formula & space group & system & functional & remark & result \\
\hline
monoclinic Li$_{7}$Ba$_{6}$Cu$_{3}$MgGe$_{4}$Si$_{2}$S$_{24}$ & #3 & substitutional Co impurity at the S site & an ML model of the study of a defect (r2SCAN, against HSE06's band edges) & further charges may be stable & formation energy of the defect with the Fermi level at mid-gap, under growth conditions that favour it 2.84 eV \\
monoclinic Si$_{2}$Hg$_{3}$Se$_{3}$S$_{4}$ & #11 & substitutional As impurity at the Se site & an ML model of the study of a defect (r2SCAN, against HSE06's band edges, with one trapped carrier's self-interaction removed) & further charges may be stable & formation energy of the defect with the Fermi level at mid-gap, under growth conditions that favour it 0.76 eV \\
triclinic Ba$_{5}$Sr$_{3}$Ca$_{2}$Sn$_{5}$ & #1 & substitutional Fr impurity at the Ba site, at the defect's most favorable μ limit & ML-r2SCAN with HSE06 band edges & further charges may be stable & formation energy with the Fermi level at midgap 0.36 eV \\
orthorhombic strontium bismuth niobate & #36 & substitutional Ca impurity at the Sr site, at the defect's most favorable μ limit & ML-r2SCAN with HSE06 band edges & further charges may be stable & formation energy with the Fermi level at midgap 0.05 eV \\
orthorhombic SnLa$_{4}$O$_{7}$ & #31 & missing La atom, at the defect's most favorable μ limit & ML-r2SCAN with HSE06 band edges & further charges may be stable & formation energy with the Fermi level at midgap 0.94 eV \\
monoclinic Cu$_{2}$ZnSiSe$_{2}$Te$_{2}$ & #12 & Te on the Se site, at the defect's most favorable μ limit & ML-r2SCAN with HSE06 band edges & further charges may be stable & formation energy with the Fermi level at midgap -0.02 eV \\
SrCa2O3 & Immm & Sr on Ca's site, in the growth that favours it most & ML-r2SCAN with HSE06 band edges & further charges may be stable & formation energy with the Fermi level at midgap 0.12 eV \\
monoclinic Ba$_{6}$Y$_{2}$Al$_{4}$O$_{15}$ & #5 & substitutional Mg impurity at the Y site, at the defect's most favorable μ limit & ML-r2SCAN with HSE06 band edges & further charges may be stable & formation energy with the Fermi level at midgap -0.27 eV \\
tetragonal BaCaTe$_{4}$ & #125 & interstitial H, at the defect's most favorable μ limit & ML-r2SCAN+rVV10 with HSE06 band edges & further charges may be stable & formation energy with the Fermi level at midgap 1.49 eV \\
orthorhombic Ba$_{4}$Bi$_{4}$BrCl$_{3}$O$_{8}$ & #63 & Br self-interstitial, at the defect's most favorable μ limit & ML-r2SCAN with HSE06 band edges & further charges may be stable & formation energy with the Fermi level at midgap 2.24 eV \\
monoclinic CuGeGaS$_{3}$ & #8 & missing Cu atom, at the defect's most favorable μ limit & ML-r2SCAN with HSE06 band edges & further charges may be stable & formation energy with the Fermi level at midgap -0.18 eV \\
cubic InAl$_{3}$Sb$_{4}$ & #215 & Al self-interstitial, at the defect's most favorable μ limit & ML-r2SCAN+rVV10 with HSE06 band edges & further charges may be stable & formation energy with the Fermi level at midgap 2.60 eV \\
monoclinic TiNbVO$_{6}$ & #7 & O self-interstitial, at the defect's most favorable μ limit & ML-r2SCAN with HSE06 band edges & further charges may be stable & formation energy with the Fermi level at midgap 2.53 eV \\
monoclinic Na$_{2}$MnSe$_{3}$ & #12 & missing Se atom, at the defect's most favorable μ limit & ML-r2SCAN+rVV10 with HSE06 band edges & further charges may be stable & formation energy with the Fermi level at midgap 0.71 eV \\
monoclinic TlAlGeS$_{3}$ & #11 & substitutional N impurity at the S site, at the defect's most favorable μ limit & ML-r2SCAN with HSE06 band edges & further charges may be stable & formation energy with the Fermi level at midgap 1.19 eV \\
CsFeTe2 & I-4m2 & Te on Cs's site, in the growth that favours it most & ML-r2SCAN with HSE06 band edges & further charges may be stable & formation energy with the Fermi level at midgap 1.28 eV \\
orthorhombic La$_{2}$NHI$_{2}$ & #72 & substitutional O impurity at the N site & an ML model of the study of a defect (r2SCAN, against HSE06's band edges) & further charges may be stable & formation energy of the defect with the Fermi level at mid-gap, under growth conditions that favour it -1.04 eV \\
rhombohedral zinc metagermanate & #161 & interstitial Cd & an ML model of the study of a defect (r2SCAN, against HSE06's band edges) & further charges may be stable & formation energy of the defect with the Fermi level at mid-gap, under growth conditions that favour it 3.99 eV \\
tetragonal AgFeSe$_{2}$ & #122 & missing Fe atom, at the defect's most favorable μ limit & ML-r2SCAN+rVV10 with HSE06 band edges & further charges may be stable & formation energy with the Fermi level at midgap 1.28 eV \\
AlVO4 & P-1 & Ti on V's site, in the growth that favours it most & ML-r2SCAN with HSE06 band edges & further charges may be stable & formation energy with the Fermi level at midgap 1.38 eV \\
orthorhombic Ag$_{2}$GeTeS$_{2}$ & #44 & substitutional O impurity at the S site & an ML model of the study of a defect (r2SCAN+rVV10, against HSE06's band edges) & further charges may be stable & formation energy of the defect with the Fermi level at mid-gap, under growth conditions that favour it 0.78 eV \\
orthorhombic BaCaSi & #62 & interstitial H & an ML model of the study of a defect (r2SCAN, against HSE06's band edges) & further charges may be stable & formation energy of the defect with the Fermi level at mid-gap, under growth conditions that favour it 0.41 eV \\
Cu2InAlSeS3 & P1 & F on Se's site & an ML model of the study of a defect (r2SCAN, against HSE06's band edges) & further charges may be stable & formation energy of the defect with the Fermi level at mid-gap, under growth conditions that favour it 1.59 eV \\
monoclinic Sb$_{2}$AsS$_{2}$ & #12 & substitutional F impurity at the S site, at the defect's most favorable μ limit & ML-r2SCAN+rVV10 with HSE06 band edges & further charges may be stable & formation energy with the Fermi level at midgap 0.57 eV \\
hexagonal tungsten telluride & #194 & substitutional Sb impurity at the Te site, at the defect's most favorable μ limit & ML-r2SCAN+rVV10 with HSE06 band edges & further charges may be stable & formation energy with the Fermi level at midgap 0.74 eV \\
tetragonal Zn$_{3}$Ga$_{7}$HgBi$_{7}$C$_{14}$S$_{46}$ & #129 & substitutional La impurity at the Bi site, at the defect's most favorable μ limit & ML-r2SCAN with HSE06 band edges & further charges may be stable & formation energy with the Fermi level at midgap 0.15 eV \\
monoclinic zinc aluminum selenide & #12 & Al on the Se site, at the defect's most favorable μ limit & ML-r2SCAN with HSE06 band edges & further charges may be stable & formation energy with the Fermi level at midgap 2.58 eV \\
cubic strontia & #225 & substitutional N impurity at the O site, at the defect's most favorable μ limit & ML-r2SCAN with HSE06 band edges & further charges may be stable & formation energy with the Fermi level at midgap 1.00 eV \\
brownmillerite barium indate & - & substitutional Sn impurity at the In site & an ML model of the study of a defect (r2SCAN, against HSE06's band edges) & further charges may be stable & formation energy of the defect with the Fermi level at mid-gap, under growth conditions that favour it -0.42 eV \\
hexagonal Ga$_{5}$C$_{3}$N & #186 & N on the Ga site, at the defect's most favorable μ limit & ML-r2SCAN with HSE06 band edges & further charges may be stable & formation energy with the Fermi level at midgap 4.46 eV \\
RhI3 & C2/m & interstitial Na & an ML model of the study of a defect (r2SCAN+rVV10, against HSE06's band edges) & further charges may be stable & formation energy of the defect with the Fermi level at mid-gap, under growth conditions that favour it 0.97 eV \\
triclinic AsP$_{2}$IrO$_{9}$ & #2 & interstitial Li & an ML model of the study of a defect (r2SCAN, against HSE06's band edges, with one trapped carrier's self-interaction removed) & further charges may be stable & formation energy of the defect with the Fermi level at mid-gap, under growth conditions that favour it 1.46 eV \\